Formula & Symmetry & Functional & Remark & Result \\
\hline
Mg$_2$K$_5$Te & I4/mcm, no. 140 & ML-r2SCAN & - & heat of formation -0.32 eV/atom \\
amorphous Ta51Pt27Ge17Nb5 oxide & - & ML-r2SCAN & a learned potential made the glass & static dielectric constant 15.2 \\
Rb8V3InSe8S4 & P21/m & ML-r2SCAN+rVV10 & - & average electron effective mass 8.6 m_0 \\
amorphous 57.6ZrO$_2$–37.7SiO$_2$–4.7Bi$_2$O$_3$ (mol%) & - & ML-r2SCAN & a learned potential made the glass & static dielectric constant 14.3 \\
Ni7PdSn8 & P-1 & ML-r2SCAN & - & ρ(300 K) 11.5 μΩ·cm \\
a-Si$_{18.3}$W$_{12.2}$O$_{61.8}$N$_{7.6}$ & - & ML-r2SCAN+rVV10 & a learned potential made the glass & energy of formation -2.42 eV/atom \\
KGe$_3$As$_3$ & Pnma, no. 62 & ML-r2SCAN & - & high-frequency dielectric constant ε$_∞$ (r2SCAN) 9.9 \\
orthorhombic ZnSb(100) grown on tetragonal CuAlTe$_2$(001) & - & ML-r2SCAN+rVV10 with HSE06 band edges & - & barrier height for holes going from the film to the substrate 0.50 eV \\
Fe(110) on Li3PO4(010) (lithiophosphate structure) & - & ML-r2SCAN+rVV10 with HSE06 band edges & - & n-type Schottky barrier height 3.86 eV \\
Nb$_2$Te$_3$O$_{11}$ & P2$_1$2$_1$2, no. 18 & ML-r2SCAN & - & high-frequency dielectric constant ε$_∞$ (r2SCAN) 4.62 \\
Cs3Ga3Te2O4 & C2/c & ML-r2SCAN+rVV10 & - & bulk modulus 22.7 GPa \\
TaAlSrO$_5$ & P2$_1$/c, no. 14 & ML-r2SCAN & - & static ε$_r$ 17.9 \\
Pd$_5$CaB$_2$ & Immm, no. 71 & ML-r2SCAN & - & heat of formation -0.46 eV/atom \\
SeLa$_2$Ti$_3$O$_{10}$ & I$\bar{4}$3m, no. 217 & ML-r2SCAN & without LO-TO splitting & highest Γ-point phonon frequency 828 cm^-1 \\
a-Si$_{22}$In$_6$Te$_{51}$Se$_{21}$ & - & ML-r2SCAN & a learned potential made the glass & static dielectric constant 11.8 \\
amorphous Ga54Te27W19 oxide & - & ML-r2SCAN+rVV10 & a learned potential made the glass & E 56 GPa \\